Estimates, from a fitted model

For each compound: ML-estimated thermal conductivity k [W/(m K)]; ML-estimated Vickers hardness [GPa]; ML-estimated bulk modulus K [GPa]; ML-estimated isotropic shear modulus [GPa]; ML-estimated formation energy [eV per atom]
LaAg3Se3 = 0.45 1.1 52 18.9 -0.90
Ru3P = 9 9 268 90 -0.32
Ca0.948Sr0.06Mg0.984Fe0.005Mn0.003C2O6 = 5.1 3.8 98 45.8 -2.40
Bi(NO3)3 = 1.1 1.3 23.4 13.1 -0.43
SrEu2Cu2O6 = 3.7 7.0 125 64 -2.45
LaSnSbS2 (P4/nmm) = 6.7 1.6 53 27.3 -1.29
CsInTe2O8 = 3.0 4.6 57 30.8 -1.45
CdBaGe2 = 3.7 2.5 45.0 27.9 -0.43
GeP2O3Se3 = 2.5 2.4 13.7 9.9 -0.99
CuCr0.61Sn1.39S4 = 1.1 2.9 67 30.5 -0.59
MgRuI2Br3 = 1.0 1.5 14.1 8.1 -0.80
Zn0.34Be0.66Se = 10 3.2 79 42.7 -0.90
In4Se2.9S0.1 = 0.74 1.4 32.5 18.3 -0.46
NaGd(WO4)2 = 2.9 4.5 107 39.3 -2.68
Ba0.9Sr0.1F2 = 3.6 1.4 58 25.6 -4.18
ZnSnPSb = 3.0 4.5 61 30.1 -0.20
Sr2GeS4 = 1.3 2.3 39.0 18.7 -1.64
Ge0.97Ga0.03Te = 1.8 1.1 36.5 20.5 -0.20
BaMg9Cd2Sb8 = 1.6 1.5 38.0 20.2 -0.53
La7SmO12 = 2.3 6.2 121 49.2 -3.75
Hg0.96Ba0.04Se = 0.72 0.43 52 14.6 -0.29
Nb4GeTe4 = 1.2 3.9 56 32.7 -0.53
NiMo2 (P21/c) = 20 9 257 105 -0.04
Rb8Bi4TeI12Cl12 = 0.29 0.62 14.7 6.9 -1.22
NaZn4NbO7 = 2.6 6.1 110 45.8 -2.11
Re2H6CPbO10F2 = 1.1 2.2 37.0 16.3 -1.43
Cs3Lu2Br6Cl3 (P-3m1) = 0.57 0.65 16.5 8.8 -2.31
Rb2TlBr5 (Pnma) = 0.40 0.46 12.4 5.8 -1.32
Cu0.027Ag0.003Te2.94As1.94 = 1.0 1.4 32.4 18.5 -0.05
Si2Ni3Te6 (P-31c) = 4.5 2.9 42.3 18.9 -0.27
Lu3Ga5O12 = 7.4 15 183 90 -2.91
Ba18AlTe15AsO7 = 0.9 2.0 34.3 17.2 -2.15